Predictions of a model fitted to DFT for possibly hypothetical materials

ML-r2SCAN+rVV10 run on Al2O3(0001) [R-3c]/BiVO4(010) [C2/c], fit 2 (remark: this method failed a lab check) finished: work of separation = 1.28 J/m²
ML-r2SCAN+rVV10 run on K2Te(111) [Fm-3m]/RuTe2(110) [Pa-3] (remark: this method failed a lab check) finished: work of separation = 0.41 J/m²
ML-r2SCAN+rVV10 run on InSe(0001) [R3m]/ZnGa2O4(100) [Fd-3m] (remark: this method failed a lab check) finished: work of separation = 0.44 J/m²
ML-r2SCAN+rVV10 run on Fm-3m Cu(111) on Pnma PdGe(111), fit 2 (remark: this method failed a lab check) finished: work of separation = 2.71 J/m²
ML-r2SCAN+rVV10 run on I4/mmm Bi2O2Se(101) on I4mm Pb2ZrTiO6(100) [perovskite (110)] (remark: this method failed a lab check) finished: work of separation = 0.93 J/m²
ML-r2SCAN+rVV10 run on PbTe(110) [Fm-3m]/KZnF3(100) [Pm-3m] (remark: this method failed a lab check) finished: work of separation = 0.48 J/m²
ML-r2SCAN+rVV10 run on TmN(100) [Fm-3m]/CoAl2O4(100) [Fd-3m] (remark: this method failed a lab check) finished: work of separation = 2.00 J/m²
ML-r2SCAN+rVV10 run on TiAlN2(001) [P4/mmm] [rock salt (100)]/TiO2(112) [I41/amd], fit 2 (remark: this method failed a lab check) finished: work of separation = 2.07 J/m²
ML-r2SCAN+rVV10 run on TaO2(100) [P42/mnm]/La2O3(110) [Ia-3] (remark: this method failed a lab check) finished: work of separation = 1.31 J/m²
ML-r2SCAN+rVV10 run on Pt(110) [Fm-3m]/CsPbF3(110) [Pm-3m] (remark: this method failed a lab check) finished: work of separation = 0.88 J/m²
ML-r2SCAN+rVV10 run on RuO2(110) [P42/mnm]/Bi2Te3(0001) [R-3m] (remark: this method failed a lab check) finished: work of separation = 0.46 J/m²
ML-r2SCAN+rVV10 run on MgCN2(01-12) [R-3m]/ScBO3(10-14) [R-3c] (remark: this method failed a lab check) finished: work of separation = 0.91 J/m²